# Neural-network predictions for materials that may not exist

Compound	Functional	VBM of the film relative to the substrate [eV]
HfSe3(001) (P2_1/m)/AlGaN2(100) (Pmc2_1) [wurtzite (11-20)] heterostructure	ML-r²SCAN+rVV10 with HSE06 band edges	0.50
R-3 CaSnO3(10-14) on P-3m1 CaMg2Bi2(01-11), fit 2	ML-r²SCAN+rVV10 with HSE06 band edges	-4.42
Cs2HgO2(001) (I4/mmm)/K3As(0001) (P6_3/mmc) heterostructure	ML-r²SCAN+rVV10 with HSE06 band edges	-2.27
KBr(100) (Fm-3m)/CuAlS2(101) (I-42d) heterostructure	ML-r²SCAN+rVV10 with HSE06 band edges	-1.76
Cu2ZnGeSe4(101) (I-42m)/CaCd2Sb2(10-11) (P-3m1) heterostructure	ML-r²SCAN+rVV10 with HSE06 band edges	-0.84
CdCl2(0001) (R-3m)/AlP(110) (F-43m) heterostructure, fit 2	ML-r²SCAN+rVV10 with HSE06 band edges	-2.64
F-43m CdTe(111)B on Imma Ca3GeO(110)	ML-r²SCAN+rVV10 with HSE06 band edges	-1.37
ZnRh2O4(110) (Fd-3m)/La2TiO5(001) (Pnma) heterostructure	ML-r²SCAN+rVV10 with HSE06 band edges	1.23
I4/mmm Bi2O2Se(112) on P63/mmc InSe(0001)	ML-r²SCAN+rVV10 with HSE06 band edges	0.47
CdTe(110) (F-43m)/Cu2ZnGeSe4(001) (I-42m) heterostructure	ML-r²SCAN+rVV10 with HSE06 band edges	-0.60
KO(110) (Cmce)/InGaP2(112) (P-4m2) [zincblende (110)] heterostructure	ML-r²SCAN+rVV10 with HSE06 band edges	-0.71
R-3m Ba3V2O8(01-12) on F-43m AlSb(110)	ML-r²SCAN+rVV10 with HSE06 band edges	-3.91